Machine-learning estimates, not calculations

Calculations on the complex formed by interstitial Ni and Sc incorporated on the Ti sublattice in rutile TiO₂ [P4₂/mnm, No. 136] with ML-HSE06 yield an association energy (neutral defects, positive if bound) of 2.68 eV. With estimated HSE06, we obtain for the complex formed by interstitial Li and interstitial Fe in diamond cubic Si [Fd3̄m, No. 227] an association energy (Fermi energy at mid-gap, positive if bound) of 0.01 eV. With surrogate HSE06, we obtain for Nb on Si's site next to a vacancy of O in α-quartz SiO2 [P3221] an association energy (neutral defects, positive if bound) of 1.08 eV. Calculations on the complex formed by Sb incorporated on the Zr sublattice and Be incorporated on the Zr sublattice in ordered Hf₀.₅Zr₀.₅O₂ [Pc, No. 7] (an ordered alloy) with ML-predicted HSE06 yield an association energy (Be_Zr⁰ + Sb_Zr⁺ -> (Be_Zr-Sb_Zr)⁺, positive if bound) of 0.48 eV. With ML-estimated HSE06, we obtain for the complex formed by interstitial N and Li incorporated on the Al sublattice in 2H-AlN an association energy (neutral defects, positive if bound) of 3.68 eV. Calculations on the complex formed by In incorporated on the Sn sublattice and Ge incorporated on the Sn sublattice in α-SnO with ML-HSE06 yield an association energy (Ge_Sn⁰ + In_Sn⁻ + h⁺ -> (Ge_Sn-In_Sn)⁰, positive if bound) of 0.09 eV. With ML-estimated HSE06, we obtain for the complex formed by S incorporated on the As sublattice and N incorporated on the As sublattice in CuAu-I ordered In₀.₅Ga₀.₅As (an ordered alloy) an association energy (neutral defects, positive if bound) of 0.01 eV. With surrogate HSE06, we obtain for the complex formed by Sn incorporated on the Si sublattice and Pt incorporated on the Si sublattice in 4H-SiC an association energy (Fermi energy at the valence band edge, positive if bound) of -0.03 eV. With surrogate HSE06, we obtain for the complex formed by interstitial Ni and Ti incorporated on the Zr sublattice in monoclinic ZrO₂ an association energy (Ti_Zr⁻ + Niᵢ⁻ -> (Ti_Zr-Niᵢ)²⁻, positive if bound) of 0.55 eV. Calculations on the complex formed by Sr incorporated on the Ga sublattice and Al incorporated on the Ga sublattice in InGaZnO₄ (indium gallium zinc oxide) [P2/m, No. 10] (an ordered alloy) with estimated HSE06 yield an association energy (Fermi energy at mid-gap, positive if bound) of 0.06 eV. With ML-predicted HSE06, we obtain for the complex formed by Si incorporated on the Al sublattice and Li incorporated on the Al sublattice in alpha-Al₂O₃ [R3̄c, No. 167] an association energy (Li_Al⁰ + Si_Al⁺ -> (Li_Al-Si_Al)⁺, positive if bound) of 0.48 eV. With ML-estimated HSE06, we obtain for the complex formed by interstitial N and Li incorporated on the Zn sublattice in zincite (ZnO) an association energy (Li_Zn⁰ + Nᵢ²⁺ -> (Li_Zn-Nᵢ)²⁺, positive if bound) of 1.93 eV. With estimated HSE06, we obtain for a vacancy of Hf next to interstitial Na in monoclinic HfO2 [P21/c] an association energy (V_Hf⁺ + Naᵢ⁺ -> (V_Hf-Naᵢ)²⁺, positive if bound) of 1.48 eV. With ML-predicted HSE06, we obtain for the complex formed by interstitial Mn and a substitutional Ge atom in C [Fd3̄m, No. 227] an association energy (Ge_C⁰ + Mnᵢ⁻ -> (Ge_C-Mnᵢ)⁻, positive if bound) of 0.74 eV. With ML-estimated HSE06, we obtain for the complex formed by Nb incorporated on the Ga sublattice and K incorporated on the Ga sublattice in wurtzite GaN [P6₃mc, No. 186] an association energy (K_Ga²⁻ + Nb_Ga²⁺ -> (K_Ga-Nb_Ga)⁰, positive if bound) of 2.09 eV. Calculations on the complex formed by interstitial C and Cd incorporated on the B sublattice in h-BN with estimated HSE06 yield an association energy (Fermi energy at mid-gap, positive if bound) of 1.51 eV. Calculations on the complex formed by vanadium incorporated on the Si sublattice and P incorporated on the Si sublattice in zinc-blende Si₀.₅Ge₀.₅ (an ordered alloy) with ML-HSE06 yield an association energy (neutral defects, positive if bound) of 0.84 eV. Calculations on P on Mo's site next to W on Mo's site in 2H-MoS2 [P63/mmc] with ML-predicted HSE06 yield an association energy (P_Mo⁰ + W_Mo⁰ -> (P_Mo-W_Mo)⁰, positive if bound) of -0.1 eV. With estimated HSE06, we obtain for the complex formed by N incorporated on the P sublattice and In incorporated on the Ga sublattice in zinc-blende GaP an association energy (In_Ga⁰ + N_P⁰ -> (In_Ga-N_P)⁰, positive if bound) of 0.25 eV. With surrogate HSE06, we obtain for the complex formed by P incorporated on the In sublattice and F incorporated on the O sublattice in cubic In₂O₃ an association energy (F_O⁺ + P_In²⁺ -> (F_O-P_In)³⁺, positive if bound) of -0.06 eV. Calculations on the complex formed by interstitial Cu and Mn incorporated on the La sublattice in A-type La₂O₃ with estimated HSE06 yield an association energy (Fermi energy at mid-gap, positive if bound) of 0.89 eV. With ML-HSE06, we obtain for B on Sn's site next to a vacancy of O in rutile SnO2 [P42/mnm] an association energy (B_Sn⁻ + V_O²⁺ -> (B_Sn-V_O)⁺, positive if bound) of 2.2 eV. Calculations on Ag on Ga's site next to N on As's site in zinc-blende GaAs [F-43m] with ML-HSE06 yield an association energy (Ag_Ga⁻ + N_As⁰ -> (Ag_Ga-N_As)⁻, positive if bound) of 0.53 eV. Calculations on the complex formed by Nb incorporated on the B sublattice and an As-on-B antisite in c-BAs with surrogate HSE06 yield an association energy (As_B²⁺ + Nb_B⁺ -> (As_B-Nb_B)³⁺, positive if bound) of -0.59 eV. Calculations on the complex formed by interstitial Ni and interstitial Na in diamond-cubic Ge [Fd3̄m, No. 227] with estimated HSE06 yield an association energy (neutral defects, positive if bound) of 0.09 eV. With ML-estimated HSE06, we obtain for the complex formed by La incorporated on the W sublattice and C incorporated on the S sublattice in 2H-WS₂ [P6₃/mmc, No. 194] an association energy (C_S⁰ + La_W⁻ -> (C_S-La_W)⁻, positive if bound) of 0.81 eV.